{"compound": "Pb2ScO2I2F", "space_group": "P4/nmm", "method": "ML-r2SCAN+rVV10", "bulk modulus B [GPa]": 40.1}
{"compound": "barium lanthanum hafnium nitride BaLaHf2N4", "space_group": "P4/nmm", "method": "ML-r2SCAN", "bulk modulus B [GPa]": 133}
{"compound": "NiIn2O5", "space_group": "C2/c", "method": "ML-r2SCAN+U", "bulk modulus B [GPa]": 174}
{"compound": "titanium osmium iron germanide Ti2OsFe2Ge2", "space_group": "R3m", "method": "ML-r2SCAN", "bulk modulus B [GPa]": 218}